Surrogate-model predictions

Formula	Theory	Remark	Work of separation [J/m²]
film of Ta2Si(211) [I4/mcm] on Si(111) [Fd-3m]	estimated r2SCAN+rVV10	this method failed a lab check: work of separation	3.3
film of Ni2Ge(001) [Pnma] on NbAs(103) [I4_1md]	estimated r2SCAN+rVV10	-	2.8
film of Mo3Ge(110) [Pm-3n] on GaF3(10-14) [R-3c]	estimated r2SCAN+rVV10	this method failed a lab check: work of separation	1.7
P42/mnm CoGa3(001) on Cmce Ba5Sb4(201)	estimated r2SCAN+rVV10	this method failed a lab check: work of separation	1.7
P63/mmc Ta2AlC(0001) on Pnma LaAsTe(101)	estimated r2SCAN+rVV10	this method failed a lab check: work of separation	2.1
Pm-3n Mo3Si(111) on P63/mmc MnTe(0001)	estimated r2SCAN+rVV10	this method failed a lab check: work of separation	2.1
Fddd TiSi2(010) on I222 Ag2BaSnSe4(010)	estimated r2SCAN+rVV10	this method failed a lab check: work of separation	1.2
film of CrSb(0001) [P6_3/mmc] on SbI3(01-12) [R-3]	estimated r2SCAN+rVV10	this method failed a lab check: work of separation	1.7
film of ZnTe(110) [F-43m] on Si(110) [Fd-3m]	estimated r2SCAN+rVV10	-	1.3
film of NbTe4(100) [P4/mcc] on Pd2Ge(10-10) [P-62m]	estimated r2SCAN+rVV10	-	1.4
film of InBi(001) [P4/nmm] on Nb(100) [Im-3m]	estimated r2SCAN+rVV10	-	2.6
Pm-3m YPd3(100) on Pm-3m Pd3Sn(111)	estimated r2SCAN+rVV10	-	3